# Output of a DFT surrogate for possibly hypothetical materials

YRe6Au (space group P-6m2, No. 187)
functional: ML-r²SCAN
total magnetic moment per atom: 0.000 μB per atom

Be10FeCo4PdRh4 (space group C2/m, No. 12)
functional: ML-r²SCAN
small-sphere absorption in water over the 700–1350 nm range: 5.01 μm²/μm³

Ti5Fe4Zn (space group P-6m2, No. 187)
functional: ML-r²SCAN
imaginary part of the dielectric constant due to interband transitions at 2 eV: 22.7

Ba2Al2S5 (space group P-3m1)
functional: ML-r2SCAN+rVV10 shifted to the HSE06 gap
ordinary refractive index at 589 nm: 2.21

Rb6Li4Ag12Se13 (space group C2/m, No. 12)
functional: ML-r2SCAN shifted to the HSE06 gap
birefringence (λ = 589 nm): 0.46

KLaTiO4 (space group R3, No. 146)
functional: ML-r²SCAN
pressure coefficient of the band gap dE_g/dP: 14 meV/GPa

Mg2PtAl6Si4 (space group R-3m, No. 166)
functional: ML-r²SCAN
elastic modulus c33: 151 GPa

MgSb2Te (space group R3m, No. 160)
functional: ML-r2SCAN+rVV10
estimated derivative of the band gap with respect to ln V: -0.44 eV

ordered Ga0.5Al0.5As0.5P0.5 (space group R3m, No. 160), (11-20) slab
functional: ML-r²SCAN
estimated surface gap: 1.35 eV

ScCo2Sn3 (space group C2/m)
functional: ML-r²SCAN
DOS at the Fermi level: 0.473 per eV per atom

LaZrNb5As4Rh2Se2 (space group R-3m, No. 166)
functional: ML-r²SCAN
Poisson's ratio σ: 0.300

Hf6RhCo2 (space group P-62m, No. 189)
functional: ML-r²SCAN
atomization energy per atom: 6.20 eV atom⁻¹

TiAl3(101) (I4/mmm) deposited on TaN(10-10) (P-62m)
functional: ML-r2SCAN+rVV10
contact potential: 0.28 eV

Gd4Mo4O11 (space group Pbam), (041) surface
functional: ML-r²SCAN
occupied surface-state energy relative to the VBM: 0.263 eV

Y2CoZn3Ag4 (space group P-4m2)
functional: ML-r²SCAN
remark: probably metallic, and in good metals electrons carry most of the heat
minimal lattice thermal conductivity (k_min): 0.538 W/(m K)

La5Au4Ga (space group P4/mmm, No. 123)
functional: ML-r²SCAN
Debye sound velocity vD: 1.66 km/s